Estimated by a model fitted to DFT

Within ML-predicted r²SCAN+rVV10, the fcc Cu(110)/orthorhombic YGe$_3$(021) interface is found to have an interfacial work of separation of 2.58 J m-2. Within ML-predicted r²SCAN+rVV10, the D022 NbGa$_3$(001)/cubic GaP(110) interface (remark: this method failed a lab check: work of separation) is found to have an interfacial work of separation of 1.59 J m-2.